Output of a DFT surrogate (not calculations).

Calculations on Rb6H4S (space group Cmcm) with ML-r2SCAN+rVV10 yield a predicted band gap of 2.83 eV.

With ML-DFT-r2SCAN, we obtain for BaSrCaSn7Au4 (space group P-6m2) a predicted band gap of 0.00 eV.